Calculated results with some random noise added

formula & space group & system & theory & remark & result \\
\hline
HfO2 & Pca21 & La occupying one Hf site and substitutional Sr on the Hf site side by side & approximate HSE06 & the host may rearrange around La_Hf–Sr_Hf(0); the host may rearrange around La_Hf(+2); the host may rearrange around Sr_Hf(+2) & binding energy (positive if they attract) (Fermi level at the host's own trapped hole's level) -0.78 eV \\
wurtzite GaN & - & vacancy left by a missing N atom next to the Sn_Ga substitutional defect & approximate HSE06 & - & binding energy (positive if they attract) (between neutral defects) 1.62 eV \\
β-Ga2O3 & C2/m & Cl on O's site next to Zn on Ga's site & approximate HSE06 & - & neutral complex dissociation energy 3.64 eV \\
monoclinic ZrO2 & P21/c & interstitial H beside Cl on the O site & approximate HSE06 & - & binding energy of the complex formed via Cl_O(0) + H_i(-1) → Cl_O–H_i(-1) -0.05 eV \\
4H-SiC & P63mc & Be on Si's site next to vanadium (V, which isn't a vacancy) on Si's site & approximate DFT-HSE06 & - & association energy (Be$_{\mathrm{Si}}$′ + vanadium$_{\mathrm{Si}}^{×}$ -> (Be$_{\mathrm{Si}}$-vanadium$_{\mathrm{Si}}$)′, positive = bound) 1.02 eV \\
α-Al2O3 & R-3c & Zn_Al substitution paired with substitutional zinc on the aluminum sublattice & approximate HSE06 & - & binding energy with pair and constituents neutral 0.34 eV \\
Hf0.5Zr0.5O2 in hafnia's polar orthorhombic form, with Hf and Zr in alternate (001) planes & - & nearest-neighbour pair of the Ti-on-Hf substitution and La occupying one Zr site & approximate HSE06 & the host may rearrange around La_Zr–Ti_Hf(+1) & pair binding energy (La_Zr(0) + Ti_Hf(+1) → La_Zr–Ti_Hf(+1)) -0.09 eV \\
zinc-blende GaAs & F-43m & As_Ga-Sn_Ga pair & approximate HSE06 & - & pair binding energy at total charge +2 -0.41 eV \\
β-Si3N4 & - & P replacing a Si atom next to Si on the N site & approximate HSE06 & P_Si–Si_N(0) can rearrange into a lower defect; P_Si–Si_N can rearrange into a lower defect & stabilization energy of the pair in P_Si(+1) + Si_N(-1) → P_Si–Si_N(0) 2.92 eV \\
diamond cubic Si & - & B_Si-Zn_Si complex & approximate HSE06 & - & binding energy of the 0 complex 0.2 eV \\
bixbyite In2O3 & - & O interstitial beside an O atom at an interstitial site & approximate HSE06 & - & binding energy (positive if they attract) (O_i(0) + O_i(0) → O_i–O_i(0)) 0.5 eV \\